Crystal	Symmetry	System	Functional	Remark	Result
CaBeSiO4·H2O	Cc, #9	-	ML-HSE06	-	predicted electronic band gap 7.05 eV
TeS glass (atomic ratio Te:S = 43:57)	-	-	ML-r2SCAN+rVV10	a learned potential made the glass	material density 4.02 g/cm3
CoV5Ge3N9	P4/mmm, #123	(110) facet	ML-r2SCAN	-	energy of fluorine adsorption with the regularized-restored SCAN (r²SCAN) functional -1.20 eV
HfNi2O4	P-4m2, #115	-	ML-r2SCAN	-	shear modulus of elasticity 65 GPa
RhFeNa4O6	C2, #5	pair of Rh_Fe and Fe_Rh antisite defects, charge: 0	ML-r2SCAN+U	-	energy cost of swapping two nearby atoms 0.01 eV
Ag7V12S8O8	R-3m, #166	-	ML-r2SCAN	-	shear modulus of elasticity 40.9 GPa
GaSc4S3	I4/mmm, #139	-	ML-r2SCAN+rVV10	-	B0 96 GPa
Mo3ZnCd2Se8	R-3m, #166	-	ML-r2SCAN	without LO-TO splitting	highest-frequency Γ mode without LO–TO splitting 276 cm⁻¹
AlCoGe	P4/nmm, #129	(001) facet	ML-RPBE	-	oxygen adsorption energy calculated with the RPBE functional -0.18 eV
yttrium fluoride (010)/Rb2PtS2 (001) stack, lattice match 2	-	-	ML-r2SCAN+rVV10 with HSE06 band edges	-	hole barrier from YF3 into Rb2PtS2 -7.25 eV
Ti2N2S	P63/mmc, #194	-	ML-r2SCANh	-	clamped-ion dielectric permittivity ε(∞) 11.7
CsGaMn2Cl8	R-3	-	ML-HSE06	-	predicted electronic band gap 4.40 eV
CoMn2ZrN4	R-3m, #166	-	ML-r2SCAN	-	enthalpy of formation -0.71 eV atom⁻¹
AuAlLi6	P4/mmm, #123	-	ML-r2SCAN	-	resistivity ρ at 300 K 15.4 μΩ-cm
ScTaO4	Pnc2	(102) surface, from the bulk band edges	ML-r2SCAN+U	-	ionization potential (IP) 7.75 eV
AlFe3B4	P-1, #2	-	ML-r2SCAN	-	B0 218 GPa
PtZrGe	Pnma, #62	(112) facet	an ML model of the study of adsorption in HSE06 (starting from r2SCAN's structures)	-	energy of adsorption of CO from the Heyd–Scuseria–Ernzerhof (HSE06) functional -1.42 eV
Ca5H15S3Br15O2	C2/c, #15	-	ML-HSE06	-	predicted electronic band gap 5.00 eV
tantalum nitride (10-11) (P-6m2)/gallium fluoride (0001) interface	-	-	ML-r2SCAN+rVV10 with HSE06 band edges	this method failed a lab check	electron Schottky barrier 0.86 eV
Ru3CaP2	C2/m, #12	-	ML-r2SCAN	-	plasma frequency ωp 2.76 eV
interface between tungsten (110) and niobium monoboride (010)	-	-	ML-r2SCAN+rVV10	this method failed a lab check	interfacial cleavage energy 5.14 J/m²
BiMn3Hf4O12	C2, #5	at 300 K	ML-r2SCAN+U	-	kL (no isotope scattering) 2.55 W/(m K)
AlAu5	Cmmm, #65	-	ML-PBEsol	-	resistivity ρ at 300 K 10.1 μΩ-cm
PbTa/a-HfO2 interface	-	-	ML-r2SCAN	a learned potential made the glass; this method failed a lab check	effective workfunction Φ_eff 4.23 eV
terbium arsenide (100)/indium antimonide (100) interface	-	-	ML-r2SCAN+rVV10 with HSE06 band edges	this method failed a lab check; 4f levels left out	electron Schottky barrier 0.19 eV
gadolinium disilicide/In2AsP (001) Schottky junction	-	-	ML-r2SCAN	-	interface energy -0.52 J/m²
GaFe6N	R-3, #148	(21-31) facet	ML-r2SCAN	-	workfunction 4.56 eV
Cu4CsP2	P2/m, #10	-	ML-r2SCAN	-	predicted electronic band gap 0.00 eV
MoAs2	Cmc21	Mo and As on each other's sites, charge: 0	ML-r2SCAN	-	energy cost of swapping two nearby atoms 4.41 eV
CrMnTe4	P-1, #2	-	ML-rev-vdW-DF2	-	enthalpy of formation -0.09 eV atom⁻¹
BaMg2As2 (10-11)/titanium dioxide (100) (P42/mnm) stack	-	-	ML-r2SCAN+rVV10 with HSE06 band edges	-	hole barrier from BaMg2As2 into TiO2 2.97 eV
TaScBa2O6	C2/m, #12	(001) facet, from the bulk band edges	ML-HSE06	-	ionization potential (IP) 4.50 eV